ML-r2SCAN+rVV10 with HSE06 band edges predicts that Pb(001) on Sc2Si2O7(111) (thortveitite structure) has a Schottky barrier to the conduction band of 2.1 eV.
an ML model of the study of a defect (r2SCAN, against HSE06's band edges) gives a Cl interstitial defect (Cl_i) in Lu2WO6 in P321, #150 (remark: further charges may be stable) a defect formation energy (DFE) with EF at the center of the band gap, under defect-favoring growth conditions of 3.9 eV.
ML-r2SCAN meta-GGA predicts that amorphous Si0.54Sc0.46O1.332N0.292 (remark: a learned potential made the glass) has a predicted energy gap including band tails of 3.4 eV.
ML-r2SCAN+rVV10 predicts that Nb2RuSe6 in Cm, #8 (temperature: 300) has a mean κ_lat at 300 K with no phonon–isotope scattering (r2SCAN phonon BTE) of 17 W/m-K.
ML-r2SCAN+rVV10 with HSE06 band edges gives the iridium ditelluride/1L-α-In2Se3 (tetrahedral indium down) contact (remark: this method failed a lab check) a Schottky barrier to the conduction band of 1.0 eV.
ML-HSE06 hybrid DFT gives Mg6IrO8I in Fm-3m, #225 a predicted band gap of 1.6 eV.
ML-r2SCAN, quasi-harmonic to first order predicts that Na2PbNiO4 in P2/m, #10 has a mean linear thermal expansion coefficient at 300 K from r2SCAN of 15 ppm/K.
ML-r2SCAN meta-GGA gives AcPaO4 in R-3m, #166 (temperature: 300) a mean κ_lat at 300 K with no phonon–isotope scattering (r2SCAN phonon BTE) of 8 W/m-K.
ML-r2SCAN+rVV10 predicts that MgScGaS4 in Pnma, #62 (remark: without LO-TO splitting) has a maximum zone-center phonon frequency (no LO-TO splitting) of 415 cm-1.
ML-r2SCAN+rVV10 predicts that amorphous 48.1SiO2–42.6ZnO–6.6In2O3–2.7Al2O3 (mol%) (remark: a learned potential made the glass) has a mass per unit volume of 4.0 g/cm3.
ML-r2SCAN+rVV10 with HSE06 band edges predicts that monolayer SnS on RhTe2 (remark: this method failed a lab check) has a Schottky barrier to the conduction band of 1.5 eV.
ML-r2SCAN with HSE06 band edges predicts that the interface between erbium and aluminum nitride (0001) (remark: this method failed a lab check; 4f levels left out) has a Schottky barrier to the conduction band of 2.1 eV.
ML-r2SCAN meta-GGA gives amorphous Co58B10Ni32 (remark: a learned potential made the glass) a mass per unit volume of 8.7 g/cm3.
ML-r2SCAN+rVV10 predicts that monolayer WSSe (S side down) on ZrSiS has a rigid work of separation of 0.3 J/m2.
ML-r2SCAN meta-GGA predicts that AgGeAsO5 in C2/c, #15 has an optical dielectric constant of 4.1.
ML-r2SCAN+rVV10 gives C3H6BiI2NSe2 in C2/c, #15 a predicted band gap of 2.4 eV.